At the ML-DFT (r2SCAN) level, tetragonal actinium vanadium oxide (AcVO4) in No. 141 shows a bulk/shear modulus ratio of 3.32.

According to ML-DFT (r2SCAN), tetragonal Y-Cu-Sn compound Y2CuSn9 in No. 123 has a bulk/shear modulus ratio of 4.30.